At the ML-r2SCAN meta-GGA level, Fr₃Na₄Ga₃O₂F₁₂ in P1̄ shows an electron band mass of 0.46 m₀.

According to ML-r2SCAN+U+rVV10, K₂VP₂O₈ in Fmmm has an electron band mass of 11.5 m₀.

At the ML-r2SCAN+rVV10 level, Cs₂LiPrSb₂ in Ibam shows an electron band mass of 0.89 m₀.

At the ML-r2SCAN meta-GGA level, Cs₂Sn(BO₃)₂ in R3̄m shows an electron band mass of 0.51 m₀.